Estimated by a model fitted to DFT

Calculations on an aluminum(100) (Fm-3m)/Li2AgSb(100) (F-43m) junction with ML-estimated r2SCAN+rVV10 (remark: this method failed a lab check: work of separation) yield an interface separation energy of 1.24 J/m2.

Calculations on a scandium antimonide (100) (Fm-3m)/titanium(0001) (P6_3/mmc) junction with ML-estimated r2SCAN+rVV10 yield an interface separation energy of 2.62 J/m2.

With ML-estimated r2SCAN+rVV10, we obtain for a Nb3Si(100) (P4_2/n)/sodium(110) (Im-3m) junction an interface separation energy of 1.17 J/m2.

With ML-estimated r2SCAN+rVV10, we obtain for a tantalum monoboride (001) (Cmcm)/barium stannate (100) (Pm-3m) junction (remark: this method failed a lab check: work of separation) an interface separation energy of 3.16 J/m2.

With ML-estimated r2SCAN+rVV10, we obtain for a hafnium ditelluride (0001) (P-3m1)/YZn(110) (Pm-3m) junction an interface separation energy of 1.32 J/m2.

Calculations on P-3m1 SnS2(0001) on I4/mmm Sr2ZnN2(001) with ML-estimated r2SCAN+rVV10 yield an interface separation energy of 0.71 J/m2.

Calculations on a Zr3GeO8(101) (I-42m)/BaMg2Sb2(10-11) (P-3m1) junction with ML-estimated r2SCAN+rVV10 yield an interface separation energy of 1.36 J/m2.

Calculations on a zinc sulfide (110) (F-43m)/boron suboxide (0001) (R-3m) junction with ML-estimated r2SCAN+rVV10 yield an interface separation energy of 1.67 J/m2.

With ML-estimated r2SCAN+rVV10, we obtain for Pbcn W2C(111) on Immm Na2PtO2(001) (remark: this method failed a lab check: work of separation) an interface separation energy of 1.35 J/m2.

Calculations on a platinum(111) (Fm-3m)/CaMg2Bi2(10-11) (P-3m1) junction with ML-estimated r2SCAN+rVV10 (remark: this method failed a lab check: work of separation) yield an interface separation energy of 2.07 J/m2.

With ML-estimated r2SCAN+rVV10, we obtain for Fm-3m Cu(110) on Immm V3B4(112) an interface separation energy of 3.59 J/m2.

Calculations on Pm-3m CoGa(110) on Im-3m Ta(110) with ML-estimated r2SCAN+rVV10 yield an interface separation energy of 4.68 J/m2.

Calculations on an YRh2(100) (Fd-3m)/hafnium oxide (001) (P4_2/nmc) junction with ML-estimated r2SCAN+rVV10 (remark: this method failed a lab check: work of separation) yield an interface separation energy of 2.18 J/m2.

Calculations on a ScPt3(111) (Pm-3m)/scandium antimonide (100) (Fm-3m) junction with ML-estimated r2SCAN+rVV10 yield an interface separation energy of 2.44 J/m2.

With ML-estimated r2SCAN+rVV10, we obtain for P63mc KSnAs(10-10) on P63/mmc Na3P(0001) an interface separation energy of 0.62 J/m2.

With ML-estimated r2SCAN+rVV10, we obtain for a diiron boride (211) (I4/mcm)/cesium bromide (110) (Pm-3m) junction (remark: this method failed a lab check: work of separation) an interface separation energy of 0.37 J/m2.

With ML-estimated r2SCAN+rVV10, we obtain for a Zr5Te4(100) (I4/m)/Ir4Si5(001) (P2_1/m) junction an interface separation energy of 1.42 J/m2.

Calculations on P63/mmc Ru(0001) on R-3m Bi2Te3(0001) with ML-estimated r2SCAN+rVV10 (remark: this method failed a lab check: work of separation) yield an interface separation energy of 1.59 J/m2.

Calculations on a LaPd3(100) (Pm-3m)/NbGa3(001) (I4/mmm) junction with ML-estimated r2SCAN+rVV10 yield an interface separation energy of 3.49 J/m2.

With ML-estimated r2SCAN+rVV10, we obtain for a titanium(0001) (P6_3/mmc)/pentatitanium trisilicide (10-10) (P6_3/mcm) junction an interface separation energy of 4.37 J/m2.

Calculations on Fm-3m Pt(111) on P42/mnm TaO2(110) with ML-estimated r2SCAN+rVV10 yield an interface separation energy of 2.32 J/m2.

Calculations on a cobalt(111) (Fm-3m)/iridium trifluoride (0001) (R-3c) junction with ML-estimated r2SCAN+rVV10 (remark: this method failed a lab check: work of separation) yield an interface separation energy of 2.06 J/m2.

With ML-estimated r2SCAN+rVV10, we obtain for P-62m Pd2Si(10-10) on I41/amd YVO4(100) (remark: this method failed a lab check: work of separation) an interface separation energy of 0.96 J/m2.

Calculations on Pm-3m ScRh3(100) on R-3m RbNdS2(10-14) with ML-estimated r2SCAN+rVV10 (remark: this method failed a lab check: work of separation) yield an interface separation energy of 1.56 J/m2.